# Estimates from a network trained on simulations for known or invented materials

Within ML-r²SCAN+rVV10, a Zn(0001)/rock salt-type TaC(110) stack (remark: this method failed a lab check) is found to have a Young contact angle θ_Y of 0 deg.

Within ML-r²SCAN+rVV10, a NiAl(110)/WC-terminated ζ-Fe2N-type W2C(110) stack (remark: this method failed a lab check) is found to have a Young contact angle θ_Y of 40 deg.

Within ML-r²SCAN+rVV10, a CuAu(101)/B-terminated aluminium diboride-type AlB2(10−14) stack (remark: this method failed a lab check) is found to have a Young contact angle θ_Y of 33 deg.

Within ML-r²SCAN+rVV10, Ir(111) on Ta-ended Ta2B(001) (CuAl2 structure) (remark: this method failed a lab check) is found to have a Young contact angle θ_Y of 5 deg.

Within ML-r²SCAN+rVV10, a Sn(100)/monoclinic tungsten trioxide-type WO3(010) stack (remark: this method failed a lab check) is found to have a Young contact angle θ_Y of 94 deg.

an Ir(111)/Mo-terminated cubic perovskite-type SrMoO3(001) stack was studied in ML-r²SCAN+rVV10 (remark: this method failed a lab check), where its Young contact angle θ_Y equals 95 deg.

Within ML-r²SCAN+rVV10, an Al(111)/monoclinic tungsten trioxide-type WO3(010) stack (remark: this method failed a lab check) is found to have a Young contact angle θ_Y of 71 deg.

a Pb(111)/SiO2(111) (α-cristobalite type) stack was studied in ML-r²SCAN+rVV10 (remark: this method failed a lab check), where its Young contact angle θ_Y equals 100 deg.

Within ML-r²SCAN+rVV10, a Ni(111)/MnP-type NiGe(210) stack (remark: this method failed a lab check) is found to have a Young contact angle θ_Y of 76 deg.

a TiAl(101)/zircon-type HfSiO4(100) stack was studied in ML-r²SCAN+rVV10 (remark: this method failed a lab check), where its Young contact angle θ_Y equals 113 deg.

Within ML-r²SCAN+rVV10, Sc(0001) on KCl(001) (rock salt structure) (remark: this method failed a lab check) is found to have a Young contact angle θ_Y of 135 deg.

Sn(100) on ZrSiO4(100) (zircon structure) was studied in ML-r²SCAN+rVV10 (remark: this method failed a lab check), where its Young contact angle θ_Y equals 94 deg.

Pb(001) on Ta2C(0001) (anti-CdI2 structure) was studied in ML-r²SCAN+rVV10 (remark: this method failed a lab check), where its Young contact angle θ_Y equals 0 deg.

Within ML-r²SCAN+rVV10, Sn(100) on MoO2(010) (tugarinovite structure) (remark: this method failed a lab check) is found to have a Young contact angle θ_Y of 85 deg.

Li(110) on Nb2C(01−11) (anti-CdI2 structure) was studied in ML-r²SCAN+rVV10 (remark: this method failed a lab check), where its Young contact angle θ_Y equals 0 deg.

Within ML-r²SCAN+rVV10, a Rh(001)/orthorhombic perovskite-type NaTaO3(010) stack (remark: this method failed a lab check) is found to have a Young contact angle θ_Y of 136 deg.

Within ML-r²SCAN+rVV10, an Au(111)/Sr-terminated cubic perovskite-type SrVO3(001) stack (remark: this method failed a lab check) is found to have a Young contact angle θ_Y of 91 deg.

Within ML-r²SCAN+rVV10, Cu(111) on Sr-ended SrZrO3(101) (orthorhombic perovskite structure) (remark: this method failed a lab check) is found to have a Young contact angle θ_Y of 118 deg.

Cr(110) on Li2O(110) (antifluorite structure) was studied in ML-r²SCAN+rVV10 (remark: this method failed a lab check), where its Young contact angle θ_Y equals 119 deg.

Within ML-r²SCAN+rVV10, Mg(0001) on Mo2N(101) (anti-anatase structure) (remark: this method failed a lab check) is found to have a Young contact angle θ_Y of 0 deg.

Within ML-r²SCAN+rVV10, a Ca(111)/anti-anatase-type Mo2N(100) stack (remark: this method failed a lab check) is found to have a Young contact angle θ_Y of 0 deg.

Within ML-r²SCAN+rVV10, a Nb(110)/Al-terminated 211 MAX-type Ta2AlC(0001) stack (remark: this method failed a lab check) is found to have a Young contact angle θ_Y of 52 deg.

Within ML-r²SCAN+rVV10, a Ni(001)/TaN-terminated ε-Fe2N-type Ta2N(11−21) stack (remark: this method failed a lab check) is found to have a Young contact angle θ_Y of 56 deg.

Al(111) on HfC(110) (rock salt structure) was studied in ML-r²SCAN+rVV10 (remark: this method failed a lab check), where its Young contact angle θ_Y equals 0 deg.

Ru(0001) on TaSi2(0001) (C40 structure) was studied in ML-r²SCAN+rVV10 (remark: this method failed a lab check), where its Young contact angle θ_Y equals 49 deg.

Within ML-r²SCAN+rVV10, a La(111)/rhenium diboride-type ReB2(10−10) stack (remark: this method failed a lab check) is found to have a Young contact angle θ_Y of 0 deg.

Within ML-r²SCAN+rVV10, a RuAl(110)/BaO-terminated cubic perovskite-type BaZrO3(001) stack (remark: this method failed a lab check) is found to have a Young contact angle θ_Y of 132 deg.

Within ML-r²SCAN+rVV10, Ag(001) on YB-ended YB2(11−21) (aluminium diboride structure) (remark: this method failed a lab check) is found to have a Young contact angle θ_Y of 46 deg.

Within ML-r²SCAN+rVV10, a Pb(001)/Sr-terminated cubic perovskite-type SrMoO3(001) stack (remark: this method failed a lab check) is found to have a Young contact angle θ_Y of 54 deg.

a V(110)/TaN-terminated ε-Fe2N-type Ta2N(10−11) stack was studied in ML-r²SCAN+rVV10 (remark: this method failed a lab check), where its Young contact angle θ_Y equals 63 deg.

a Ni(111)/fluorite-type NiSi2(111) stack was studied in ML-r²SCAN+rVV10 (remark: this method failed a lab check), where its Young contact angle θ_Y equals 57 deg.

an Al(111)/Fe2P-type Pd2Si(0001) stack was studied in ML-r²SCAN+rVV10 (remark: this method failed a lab check), where its Young contact angle θ_Y equals 1 deg.